{"formula": "La2YRuO6", "sg": "P21/c", "case": "(21-1) surface", "xc": "ML-r2SCAN", "ionization potential [eV]": 3.8}
{"formula": "BaTi₆O₁₂ (001)", "sg": "C2/m, no. 12", "xc": "ML-r2SCAN", "ionization potential [eV]": 2.8}